{"formula": "K3OI(110) (Pm-3m)/AgYTe2(100) (P-421m) interface", "xc": "ML-r2SCAN+rVV10 with HSE06 band edges", "valence offset (film less substrate) [eV]": 0.81}